Estimated by a model fitted to DFT

estimated r2SCAN+rVV10 run on hexagonal Nb3S4(10-10)/L12 NbRh3(100) interface finished: work of separation = 2.25 J/m²
estimated r2SCAN+rVV10 run on I-42m Cu2CdSnTe4(101) on P42/mnm GeO2(110) finished: work of separation = 0.51 J/m²
estimated r2SCAN+rVV10 run on cubic ZrRh3(110)/orthorhombic SrSnO3(001) interface (remark: this method failed a lab check: work of separation) finished: work of separation = 2.62 J/m²
estimated r2SCAN+rVV10 run on cubic Laves phase LuIr2(100)/orthorhombic TiSi(110) interface finished: work of separation = 3.97 J/m²